crystal & symmetry & case & functional & result \\
\hline
Hf4TiP4(001) slab & I4/m & - & an ML model of the study of adsorption in HSE06 (starting from r2SCAN's structures) & DFT-HSE06 adsorption energy of atomic fluorine -1.84 eV \\
EuScO3(100) slab & Pna2_1 & - & an ML model of the study of adsorption in HSE06 (starting from r2SCAN's structures) & OH adsorption energy (HSE06) 0.64 eV \\
La7Sr3O2(110) slab & Cmmm & - & ML-RPBE & DFT-RPBE adsorption energy E_ads of O -3.02 eV \\
Si3P4(100) slab & P-43m & - & an ML model of the study of adsorption in HSE06+D4 (starting from r2SCAN's structures) & adsorption energy ΔE_Cl calculated with HSE06+D4 -1.00 eV \\
elemental iron(111) slab & Fm-3m & - & an ML model of the study of adsorption in HSE06 (starting from r2SCAN's structures) & H2O adsorption energy (HSE06) -0.59 eV \\
ThFe3Co2(10-11) slab & P6/mmm & - & an ML model of the study of adsorption in HSE06+D4 (starting from r2SCAN's structures) & adsorption energy ΔE_H calculated with HSE06+D4 -0.90 eV \\
W3InN(130) slab & Cmcm & - & ML-RPBE & DFT-RPBE adsorption energy E_ads of C 1.68 eV \\
Ba2Ag12Si7(12-31) slab & P-6 & - & ML-DFT-r2SCAN & E_ads(S) from r2SCAN -1.83 eV \\
AcSi2 & I41/amd & (101) surface & an ML model of the study of adsorption in HSE06 (starting from r2SCAN's structures) & DFT-HSE06 adsorption energy of atomic hydrogen -0.33 eV \\
Y4VFe2Si3(101) slab & Cm & - & ML-RPBE & DFT-RPBE adsorption energy E_ads of N -1.98 eV \\
KCu4Sb2(0001) slab & R-3m & - & ML-DFT-r2SCAN & E_ads(Cl) from r2SCAN -1.65 eV \\
Sr4NiO5(010) slab & Immm & - & an ML model of the study of adsorption in HSE06+D4 (starting from r2SCAN's structures) & adsorption energy E_ads of OH calculated using HSE06 with the D4 dispersion correction 0.90 eV \\
niobium(II) oxide(10-10) slab & P6_3/mmc & - & an ML model of the study of adsorption in HSE06 (starting from r2SCAN's structures) & DFT-HSE06 adsorption energy of atomic sulfur -2.47 eV \\
AuSn4Te5(105) slab & I4/mmm & - & ML-RPBE & ΔE_CO* (RPBE) -0.04 eV \\
Mg2RhAl3 & P63/mmc & (11-20) surface & ML-DFT-r2SCAN & ΔE_ads(NH3) at the r²SCAN level -0.99 eV \\
Ti2CuAu & P4/nmm & (112) surface & ML-RPBE & DFT-RPBE adsorption energy E_ads of H -0.71 eV \\
WRh2Pt(010) slab & Ama2 & - & an ML model of the study of adsorption in HSE06+D4 (starting from r2SCAN+rVV10's structures) & adsorption energy ΔE_O calculated with HSE06+D4 -0.51 eV \\
Ga3AlAs4(100) slab & P-43m & - & ML-DFT-r2SCAN & ΔE_ads(NH3) at the r²SCAN level -0.93 eV \\
Ni2HfSi(0001) slab & P6_3/mmc & - & ML-RPBE & DFT-RPBE adsorption energy E_ads of H -0.89 eV \\
wolfram(110) slab & - & - & ML-DFT-r2SCAN & E_ads(H) from r2SCAN -0.82 eV \\
Au2BiP2(010) slab & Cmcm & - & an ML model of the study of adsorption in HSE06+D4 (starting from r2SCAN's structures) & adsorption energy E_ads of CO calculated using HSE06 with the D4 dispersion correction -0.40 eV \\
Sc4RuAu3(111) slab & Cmmm & - & ML-DFT-r2SCAN & E_ads(O) from r2SCAN -2.43 eV \\
Cu3Sc & Pm-3m & (111) surface & ML-RPBE & ΔE_COOH* (RPBE) -1.29 eV \\
Sc3Ru5Si2 & P4/mbm & (201) surface & ML-DFT-r2SCAN & E_ads(H) from r2SCAN -1.21 eV \\
Fe2AlGa & F-43m & (310) surface & ML-DFT-r2SCAN & E_ads(S) from r2SCAN -2.15 eV \\
Co2Pd & I4/mmm & (103) surface & ML-RPBE & ΔE_CO* (RPBE) -1.29 eV \\
Mg5Ag2Sb4(110) slab & I-4 & - & ML-RPBE & DFT-RPBE adsorption energy E_ads of H 0.39 eV \\
V11Ir(001) slab & Immm & - & an ML model of the study of adsorption in HSE06+D4 (starting from r2SCAN+rVV10's structures) & adsorption energy E_ads of CO calculated using HSE06 with the D4 dispersion correction -3.44 eV \\
La3AlS6(001) slab & P-1 & - & an ML model of the study of adsorption in HSE06+D4 (starting from r2SCAN+rVV10's structures) & adsorption energy E_ads of CO calculated using HSE06 with the D4 dispersion correction -0.41 eV \\
Sc4GaS3 & R-3m & (0001) surface & an ML model of the study of adsorption in HSE06 (starting from r2SCAN's structures) & DFT-HSE06 adsorption energy of atomic oxygen -2.97 eV \\
Ca4SnAs4(111) slab & P-43n & - & an ML model of the study of adsorption in HSE06+D4 (starting from r2SCAN's structures) & adsorption energy ΔE_O calculated with HSE06+D4 -0.45 eV \\
Sr2ZnSb2(100) slab & Ibam & - & ML-BEEF-vdW, on RPBE's structures & adsorption energy ΔE_S calculated with the BEEF-vdW functional -0.99 eV \\